Formula  Symmetry  Method  Predicted band gap [eV]
orthorhombic Bi₃In₈Al₂₁O₄₈  Pnma, no. 62  ML-r2SCAN+rVV10  3.08
CaLa2Zn  Fm-3m  ML-DFT-r2SCAN  0.00